Estimated by a model fitted to DFT

Pbca HfO2(011) on Pmc21 AlGaN2(100) [wurtzite (11-20)] by estimated r2SCAN+rVV10 → work per unit area to separate the interface into two free surfaces 2.07 J/m^2
Fm-3m Rh(100) on Pm-3m RuAl(110) by estimated r2SCAN+rVV10 → work per unit area to separate the interface into two free surfaces 4.86 J/m^2
rhombohedral KYS2(10-14) with a hexagonal NbAu2(10-11) overlayer by estimated r2SCAN+rVV10 (remark: this method failed a lab check: work of separation) → work per unit area to separate the interface into two free surfaces 1.13 J/m^2
orthorhombic MoO3(100) with a L10 NbIr(100) overlayer by estimated r2SCAN+rVV10 (remark: this method failed a lab check: work of separation) → work per unit area to separate the interface into two free surfaces 3.43 J/m^2